Learned estimates of DFT results for real and hypothetical materials:

We ran ML-r2SCAN+U on the (113) orthorhombic NbMnCa2O6 surface (Amm2) and found that its valence band maximum below the vacuum level is 5.31 eV.

When ScPt3(100) on a Ge(111) substrate is calculated with ML-r2SCAN+rVV10 with HSE06 band edges (remark: this method failed a lab check), the n-type SBH is 0.68 eV.

When cubic NbCu3S4 (P-43m) (at 300 kelvin) is calculated with ML-r2SCAN, the isotopically pure lattice thermal conductivity is 4.8 W/m-K.

When monoclinic CaTiVP3O12 (Cc) is calculated with ML-HSE06, the ΔH_f is -2.77 eV per atom.

When Y2Ag2Sb3 (P-3) is calculated with ML-r2SCAN, the shear modulus μ is 27.0 GPa.

We ran ML-r2SCAN on Ba4FePaO8 (Pmmm) and found that its B_0 is 101 GPa.

We ran an ML model of a learned potential on amorphous Ge44Ga22As5S29 and found that its specific mass is 4.24 g/cm3.

We ran ML-r2SCAN on tetragonal In2Mg2Se5 (I41md) and found that its electronic dielectric permittivity ε_el (r2SCAN meta-GGA) is 5.44.

When orthorhombic Sc2LiNaK4F12 (C2221) is calculated with ML-r2SCAN, the estimated E_gap is 7.46 eV.

When a neutral Ca vacancy in CaPtGe (I41md) (Ca-rich) is calculated with ML-r2SCAN, the defect formation enthalpy ΔH_f is 3.52 eV.

We ran ML-r2SCAN+rVV10 on the tetragonal MoO2(100)/CaNb2O6(100) interface (remark: this method failed a lab check) and found that its ideal work of separation is 0.44 J/m2.

When ScGa2 on Cd2SeTe(110) is calculated with ML-r2SCAN with HSE06 band edges (remark: this method failed a lab check), the n-type SBH is -0.27 eV.

When the (11-21) hexagonal Cu2Pt3Sm surface (P6/mmm) is calculated with ML-r2SCAN, the work function is 4.50 eV.

When amorphous AlHfON (27.1 at.% Al, 16.6 at.% Hf, 21.4 at.% O and 34.9 at.% N) is calculated with ML-r2SCAN with HSE06's shift (remark: a learned potential made the glass; this method failed a lab check), the estimated optical band gap E_g from the Tauc plot is 3.65 eV.

We ran ML-r2SCAN+rVV10 on monoclinic Au2Ca3Cs2Se6 (P2) and found that its estimated E_gap is 0.63 eV.

When LiH2SeI (Pmma) is calculated with ML-r2SCAN+rVV10, the m_h* is 1.01 m_0.

We ran ML-r2SCAN+rVV10 on 2L-CoPtTe4 (remark: this method failed a lab check) and found that its W_sep is 0.720 J/m2.

When B on Sc's site in ScBO3 (C2/c) is calculated with ML-r2SCAN with HSE06 band edges (remark: further charges may be stable), the acceptor ionization energy (0/−1) is 5.37 eV.

We ran ML-r2SCAN on the (101) monoclinic ZnSr2PO5F surface (Pc) and found that its E_surf is 0.77 J/m2.

We ran ML-r2SCAN+rVV10 on a Pd(001)/Ti-terminated 211 MAX-structured Ti2AlN(0001) stack (remark: this method failed a lab check) and found that its ideal work of separation is 5.92 J/m2.

When the Se vacancy in trigonal Ta3SeBr7 (P3m1) is calculated with ML-r2SCAN+rVV10 with HSE06 band edges (remark: further charges may be stable), the ε(+1/0) − E_v is 0.49 eV.

When 2L-Ta2O5 is calculated with ML-r2SCAN+rVV10 (remark: this method failed a lab check), the W_sep is 0.434 J/m2.

When amorphous niobium silicon tantalum oxide (Si/(Nb+Si+Ta) = 0.26, Ta/(Nb+Si+Ta) = 0.1) is calculated with ML-r2SCAN (remark: a learned potential made the glass), the static relative permittivity is 15.0.

When amorphous SiBON (30.6 at.% Si, 8.1 at.% B, 37.4 at.% O and 23.9 at.% N) is calculated with ML-r2SCAN with HSE06's shift (remark: a learned potential made the glass; this method failed a lab check), the estimated optical band gap E_g from the Tauc plot is 5.28 eV.

When the (112) tetragonal Zn16OTe8S7 surface (I-4) is calculated with ML-r2SCAN, the E_surf is 0.41 J/m2.

We ran ML-r2SCAN on amorphous ZrGe (atomic ratio Zr:Ge = 50:50) (remark: a learned potential made the glass) and found that its gravimetric density is 6.45 g/cm3.

When a pair of As_Ba and Ba_As antisite defects in monoclinic BaAsO3 (P21/c) (charge: 0) is calculated with ML-r2SCAN+U, the formation energy of a close antisite pair is 4.38 eV.

We ran ML-r2SCAN+rVV10 on Nb16NiO41 (Pca21) and found that its estimated E_gap is 1.60 eV.

When a Zr(0001)/Zr-terminated orthorhombic perovskite-structured SrZrO3(010) stack is calculated with ML-r2SCAN+rVV10 (remark: this method failed a lab check), the ideal work of separation is 2.04 J/m2.

We ran ML-r2SCAN+rVV10 on a Ca(111)/orthorhombic perovskite-structured SrHfO3(001) stack (remark: this method failed a lab check) and found that its ideal work of separation is 1.25 J/m2.

We ran ML-r2SCAN on the (11-1) monoclinic CsVO5Se surface (P21) (from the bulk band edges) and found that its valence band maximum below the vacuum level is 6.92 eV.

When triclinic Ga4Sc6Pu5C5O30 (P-1) is calculated with ML-r2SCAN, the m_h* is 31.7 m_0.